Machine-learning estimates for materials that may not exist (not calculations).

We ran ML-r2SCAN on the neutral S vacancy in Li3SbS4 [Pmn2_1] and found that its total magnetic moment change ΔM upon vacancy formation is -0.003 μ_B.
We ran ML-r2SCAN on Ba7Pd12B12 [R-3m] and found that its elastic stiffness constant C12 is 54 GPa.
We ran ML-HSE06 on Na2BeSiTe4 [I-42m] and found that its density ρ is 4.41 g cm⁻³.
We ran ML-r²SCAN+U+rVV10 on C6H12CaMnO12 [C2/c] and found that its energy offset of the next same-spin conduction band is 0.02 eV.
When Hf2Ti8C5N5 [Pmm2] is calculated with ML-r2SCAN, the ε″ (interband, 0.5 eV) is 39.0.
We ran ML-r²SCAN+rVV10 on Fm-3m Pt(100) on I4/mmm TaSi2(001), fit 3 and found that its Φ(Pt) − Φ(TaSi2) is 1.56 eV.
We ran ML-r2SCAN on VCuSi2 [Pmma] and found that its A^U is 0.30.
When K14Pb2I2Cl4O7 [P-1] is calculated with ML-r²SCAN+rVV10 shifted to the HSE06 gap, the direct absorption edge (α = 10 μm⁻¹) is 3.83 eV.
When Sr4GeSe5 [I4] is calculated with ML-r²SCAN+rVV10, the estimated rate of change of the minimum vertical gap with the natural logarithm of volume is 2.98 eV.
We ran ML-r²SCAN shifted to the HSE06 gap on AsAl2PS6 [C2/c] and found that its direct absorption edge (α = 10 μm⁻¹) is 3.56 eV.
We ran ML-r2SCAN on Sc3CoB12Rh2 [P-1] and found that its Debye temperature T_D is 870 K.
We ran ML-r2SCAN on HfMo2Ni2Pt2Sb4 [Pm] and found that its ρ_0 × λ is 42.8 ×10⁻¹⁶ Ω m².